MoO3 (100) on top of RbPrSe2 (10-14) by ML-r2SCAN+rVV10 (remark: this method failed a lab check) -> interface separation energy 0.44 J/m2